- ordered Rb$_{0.5}$Li$_{0.5}$NH$_2$ (Pnma): ML-DFT-HSE06 estimated band gap 3.95 eV
- BeGeN$_2$ (Pna2$_1$): ML-DFT-HSE06 estimated band gap 5.20 eV
- Ca$_2$RhRuO$_6$ (calcium rhodium ruthenium oxide) (P2$_1$/c): ML-DFT-HSE06 estimated band gap 1.22 eV
- FeGeTaO$_6$ (Pbcn): ML-DFT-HSE06 estimated band gap 3.55 eV
- Ti$_4$Fe$_3$CoP$_4$ (titanium iron cobalt phosphide) (Pmma): ML-DFT-HSE06 estimated band gap 0.00 eV
- ScFe$_3$O$_8$ (scandium iron oxide) (Cm): ML-DFT-HSE06 estimated band gap 1.23 eV
- NaPb2ReO6 (Pa-3): ML-DFT-HSE06 estimated band gap 3.09 eV
- ordered In$_2$Te$_{0.75}$Se$_{0.75}$S$_{1.5}$ (P1): ML-DFT-HSE06 estimated band gap 2.01 eV
- NiSn2F6 (C2/c): ML-DFT-HSE06 estimated band gap 4.43 eV
- Rb$_3$Mn$_2$Cl$_8$ (rubidium manganese chloride) (C2/m): ML-DFT-HSE06 estimated band gap 0.00 eV
- ordered Ba$_{0.5}$Ca$_{0.5}$CO$_3$ (P$\bar{1}$): ML-GW (G0W0 from r²SCAN) estimated band gap 8.26 eV
- Cs$_{10}$MnGa$_9$O$_{20}$(OH)$_4$ (P1): ML-GW (G0W0 from HSE06) estimated band gap 3.67 eV
- Zn$_2$SnSeOCl$_4$ (Pcca): ML-DFT-HSE06 estimated band gap 2.85 eV
- BaSrPt2O6 (P21/c): ML-DFT-HSE06 estimated band gap 3.14 eV
- Li$_6$Ba$_8$Ni$_2$NF$_{23}$ (Immm): ML-DFT-HSE06 estimated band gap 3.37 eV
- Mo$_2$Se$_7$ (molybdenum selenide) (P3m1): ML-DD-r²SCANH with spin-orbit coupling estimated band gap 1.41 eV